Estimates for ideal, clean interfaces

hexagonal Zr2InN (10-10) on a cubic LiTl (100) substrate | ML-predicted r2SCAN+rVV10 | work of separation: 1.2 J/m²
cubic NbRh3 (100) on a cubic HfW2 (100) substrate | ML-predicted r2SCAN+rVV10 | work of separation: 5.6 J/m²
cubic LiAlSi (100) on an orthorhombic SrHfO3 (010) substrate | ML-predicted r2SCAN+rVV10 | work of separation: 2 J/m²
R-3m NaLuS2(0001) on F-43m AlP(111)A | ML-predicted r2SCAN+rVV10 | work of separation: 0.5 J/m²
Pa-3 CuS2(100) on Cmcm TiSi2(010) | ML-predicted r2SCAN+rVV10 | work of separation: 2.3 J/m²
rhombohedral RbYS2 (11-20) on a tetragonal TeO2 (100) substrate | ML-predicted r2SCAN+rVV10 | work of separation: 0.9 J/m²
F-43m HfPdSn(110) on Pnma Sb2S3(100) | ML-predicted r2SCAN+rVV10 | work of separation: 1.7 J/m²
Cmcm LaRh(010) on P43212 ZnP2(001) | ML-predicted r2SCAN+rVV10 (remark: this method failed a lab check: work of separation) | work of separation: 1.4 J/m²
cubic CoGa (111) on a hexagonal Ta5N6 (0001) substrate | ML-predicted r2SCAN+rVV10 | work of separation: 3.2 J/m²
hexagonal Nb3Se4 (11-20) on a tetragonal ZrH2 (101) substrate | ML-predicted r2SCAN+rVV10 | work of separation: 1.1 J/m²
tetragonal Zr2Ni (110) on a cubic InSb (110) substrate | ML-predicted r2SCAN+rVV10 (remark: this method failed a lab check: work of separation) | work of separation: 2.4 J/m²
hexagonal Tm (10-11) on an orthorhombic NiSi (111) substrate | ML-predicted r2SCAN+rVV10 | work of separation: 3.7 J/m²
tetragonal FePt (101) on a tetragonal Hf3Si2 (100) substrate | ML-predicted r2SCAN+rVV10 | work of separation: 3.7 J/m²
cubic ZrC (100) on a cubic BN (110) substrate | ML-predicted r2SCAN+rVV10 (remark: this method failed a lab check: work of separation) | work of separation: 0.8 J/m²
P63/mmc AgAlO2(10-10) on Fm-3m CaSe(100) | ML-predicted r2SCAN+rVV10 | work of separation: 0.5 J/m²
CuZn (110) on a baddeleyite-type ZrO2 (−111) substrate | ML-predicted r2SCAN+rVV10 (remark: this method failed a lab check: a work of adhesion's change between two substrates) | work of separation: 0.8 J/m²
cubic ZrRu (100) on a TaN (10-10) [P-6m2] substrate | ML-predicted r2SCAN+rVV10 | work of separation: 3.9 J/m²
trigonal NiTe2 (0001) on a cubic Cu (111) substrate | ML-predicted r2SCAN+rVV10 | work of separation: 1.6 J/m²
Cu (001) on a Ta-terminated Ta2B (001) substrate | ML-predicted r2SCAN+rVV10 (remark: this method has passed no lab check, and failed one on pairs that react) | work of separation: 4.3 J/m²
orthorhombic CoB (001) on a cubic LaMg3 (111) substrate | ML-predicted r2SCAN+rVV10 | work of separation: 3.2 J/m²
Pm-3m ZrRh3(100) on Pnnm FeP2(010) | ML-predicted r2SCAN+rVV10 (remark: this method failed a lab check: work of separation) | work of separation: 3.9 J/m²
hexagonal CdBr2 (0001) on a tetragonal HfO2 (101) substrate | ML-predicted r2SCAN+rVV10 | work of separation: 0.2 J/m²
cubic TmAu (100) on a hexagonal NiAs (10-11) substrate | ML-predicted r2SCAN+rVV10 | work of separation: 3.3 J/m²
Pnma PdSi(111) on R-3m Bi(01-12) | ML-predicted r2SCAN+rVV10 | work of separation: 1.3 J/m²